Crystal	Symmetry	Case	Functional	E_form [eV]
Al2Pt3Si4	P-3	neutral Pt vacancy (V_Pt), Pt-rich chemical potentials	ML-r²SCAN	2.75